Machine-learning estimates, not calculations

* monoclinic strontium dialuminate (100) covered by hexagonal tantalum diboride (0001): estimated r2SCAN+rVV10 (remark: this method failed a lab check: work of separation) work of separation 1.02 J/m^2
* tetragonal indium(110) covered by cubic ZrRh3(100): estimated r2SCAN+rVV10 work of separation 3.51 J/m^2
* trigonal calcium magnesium nitride (0001) covered by orthorhombic barium cerate (001): estimated r2SCAN+rVV10 work of separation 0.98 J/m^2
* cubic zinc telluride (100) covered by cubic SrMg(100): estimated r2SCAN+rVV10 (remark: this method failed a lab check: work of separation) work of separation 1.5 J/m^2
* hexagonal barium nickelate (11-20) covered by orthorhombic titanium monosilicide (210): estimated r2SCAN+rVV10 (remark: this method failed a lab check: work of separation) work of separation 2.25 J/m^2
* Sr(001) on WSi-ended W5Si3(110) (W5Si3 structure): estimated r2SCAN+rVV10 (remark: this method has passed no lab check, and failed one on pairs that react) work of separation 1.94 J/m^2
* Fm-3m Co(110) on I-4 Zr3Te(100): estimated r2SCAN+rVV10 work of separation 3.41 J/m^2
* cubic SrMg(110) covered by tetragonal CoGa3(001): estimated r2SCAN+rVV10 work of separation 2.09 J/m^2